Estimated by a model fitted to DFT

## baddeleyite-type hafnia, W-Mn pair (W_Hf–Mn_Hf)
estimated DFT-HSE06 results
remark: shallow levels aren't counted
(-3/-4) charge transition level above the VBM: 5.57 eV

## wurtzite beryllia, H-Cu pair (Hᵢ–Cuᵢ)
estimated DFT-HSE06 results
association energy for (Cuᵢ-Hᵢ)••• formed from Cuᵢ•• + Hᵢ• (> 0 is attractive): -1.36 eV

## θ-aluminum oxide (C2/m), La-F pair (La_Al–F_O)
surrogate DFT-HSE06 results
remark: shallow levels aren't counted
(+2/+1) charge transition level above the VBM: 0.14 eV

## beta-gallium(III) oxide (C2/m), Li-vacancy pair (Liᵢ–V_Ga)
ML-estimated DFT-HSE06 results
association energy for (V_Ga-Liᵢ)′′ formed from V_Ga′′′ + Liᵢ• (> 0 is attractive): 2.84 eV

## rutile stannic oxide, interstitial C (Cᵢ) diffusion, +2 charge state
surrogate DFT-r2SCAN results
migration barrier: 1.25 eV

## bixbyite indium(III) oxide (Ia3̄), N-P pair (Nᵢ–P_O)
surrogate DFT-HSE06 results
remark: shallow levels aren't counted
(+4/+2) charge transition level above the VBM: 1.76 eV

## m-zirconium dioxide, Ti-P pair (Ti_Zr–P_O)
surrogate DFT-HSE06 results
association energy for (P_O-Ti_Zr)••• formed from P_O••• + Ti_Zr× (> 0 is attractive): 1.46 eV

## Al (Fm-3m), O migration by the vacancy mechanism, fcc, on Al's site, paired with a vacancy of Al
ML-DFT-r2SCAN results
migration barrier: 1.26 eV